Values estimated by a neural network (not simulated directly).

AgC3PH4Cl2 (P-1)
functional: ML-r²SCAN+rVV10
vib. free energy (200 K): 147.0 meV/atom

Mg3ZnMoS8 (#9)
functional: ML-r2SCAN
vib. free energy (200 K): 25.1 meV/atom